# Output of a DFT surrogate for real and hypothetical materials

Formula  Symmetry  Functional  Shear modulus μ [GPa]
potassium thorium iridium silicide KThIr₃Si₃  #129  ML-r2SCAN+rVV10  41.7
La₃Ni₂SbSiSn₂  #6  ML-r²SCAN  37.7
intermetallic NbV₂Rh  #40  ML-r²SCAN  103
scandium iron ruthenium oxide Sc₁₈Fe₅Ru₃O₄₄  #123  ML-r²SCAN  87
intermetallic MnRuIr₄  #47  ML-PBEsol  213
La2Th4AgAu2O15  P-1  ML-r²SCAN  54
molybdenum copper silicide Mo₂CuSi₂  #127  ML-r²SCAN  108
PaSbSe₅  #15  ML-r²SCAN  14.0
lithium terbium niobium germanide Li₃Tb₈NbGe₁₂  #1  ML-r²SCAN  51
AsNiPSc₂Zr₃  #160  ML-r²SCAN  61
GePrSi₃Ti₇  #146  ML-r²SCAN  72
C₂NTi₆  #12  ML-r²SCAN  93
intermetallic Ca₆RhAg₂  #189  ML-r²SCAN  14.6
Ir2Ge3  P-3m1  ML-r²SCAN  44.0
In2Ge2Te  I41/amd  ML-r2SCAN+rVV10  22.3
Lu₂S₂Se  #12  ML-r2SCAN+rVV10  34.0
Zn2IrPdSe8  P-1  ML-r2SCAN+rVV10  26.0
C₁₅H₁₅N₃S  #2  ML-r²SCAN  4.45
lanthanum iridium tin antimonide LaIr₄Sn₃Sb₉  #146  ML-r2SCAN+rVV10  66
palladium selenide Pd₂Se₃  #167  ML-r²SCAN  23.2
Ti7Ni4SiB12  F-43m  ML-r²SCAN  175
Ge₂S₄Si  #14  ML-r2SCAN+rVV10  11.4
AsCs₂GaTe  #53  ML-r2SCAN+rVV10  6.9
intermetallic La₄Mg₃Cr₈In  #40  ML-r²SCAN  28.5